These notes report only estimates from a machine-learned model of what the named methods would give, not calculations or measurements. Some random noise has been added.

The surrogate r2SCAN result for the relaxed work of separation (impurity left on the energetically preferred surface) of ruthenium diboride-type RuB2(110) coated with Sb(0001), with 9.9 Cl atoms per square nanometre at the boundary (remark: not checked against measurements) is about 0.19 J m⁻².
The surrogate r2SCAN data give the work of adhesion (energy per area to part the interface into relaxed surfaces, leaving the impurity where the energy is lower) for an interface holding 1.1e15 atoms/cm² of H between Pb(001) and B-terminated aluminium diboride-type NbB2(0001) (remark: not checked against measurements) as 0.0 J m⁻².
[surrogate r²SCAN+rVV10] The work of separation (relaxed, with the impurity staying on whichever surface gives the lower energy) for CuAu(101) on Co2Si-type Ni2Si(210) with 1.1e15 atoms/cm² of C where the two meet (remark: this method has passed no lab check, and failed one on pairs that react) is about 1.4 J m⁻².
The relaxed work of separation that surrogate r2SCAN assigns to an overlayer of Sb(0001) on Co2Si-type Ni2Si(100) with H impurities at 3.9e14 cm⁻² at the buried interface (remark: not checked against measurements) is about 0.9 J m⁻².
Note that the surrogate r2SCAN relaxed work of separation for the Ru(0001)/SiO2(101) (α-cristobalite type) junction incorporating N at a dose of 3.7e14 cm^-2 (remark: not checked against measurements) is 0.2 J m⁻².
With exchange and correlation described by surrogate r2SCAN, the relaxed work of separation (cost per unit area of detaching the film, with the impurity on the more favourable face) for Sn(100) on TaN(001) (rock salt type) with 0.60 ML of O where the two meet (remark: not checked against measurements) is 0.4 J m⁻².
Our surrogate r2SCAN estimate of the relaxed interfacial work of separation for the Cr(110)/N-terminated antiperovskite-type Ti3AlN(001) stack with 0.69 ML of B between the layers (remark: not checked against measurements) is 4.9 J m⁻².
The short answer is that the surrogate r2SCAN relaxed film-substrate work of separation for Cu(001) on rock salt-type VN(110) with B at 1/3 monolayer coverage between them (remark: not checked against measurements) is 2.26 J m⁻².
Surrogate r²SCAN+rVV10 puts the relaxed separation energy per unit area for TiAl(101) on rhombohedral trifluoride-type AlF3(01-12) with O at a dose of 6.9e14 cm^-2 where the two meet (remark: this method failed a lab check: a work of adhesion's change between two substrates) at 0.70 J m⁻².
In surrogate r²SCAN+rVV10, the relaxed interfacial work of separation associated with a layer of Sn(100) on a substrate of rock salt-type VC(110) with 9.6 atoms of Si per square nanometre sandwiched between them (remark: this method has passed no lab check, and failed one on pairs that react) is 1.3 J m⁻².
System: the Ru(0001)/zircon-type YVO4(100) junction incorporating 7.9e14 C atoms per square centimetre (remark: not checked against measurements); functional: surrogate r2SCAN; interfacial work of separation (both surfaces relaxed, impurity retained by the one that binds it more strongly): 0.4 J m⁻².
